# Surrogate-model predictions for possibly hypothetical materials

ML-r²SCAN+rVV10 with HSE06 band edges predicts that monolayer PbI2 on Zr(0001) (remark: this method failed a lab check) has a Φ_Bn of 1.22 eV.

ML-r²SCAN+rVV10 with HSE06 band edges gives monolayer SnO on Nb(110) (remark: this method failed a lab check) a Φ_Bn of 1.61 eV.

ML-r²SCAN+rVV10 with HSE06 band edges gives an As(0001) contact to single-layer SnS2 (remark: this method failed a lab check) a Φ_Bn of 0.20 eV.

ML-r²SCAN+rVV10 with HSE06 band edges gives a Tl(10-10) contact to single-layer MoS2 (remark: this method failed a lab check) a Φ_Bn of 0.24 eV.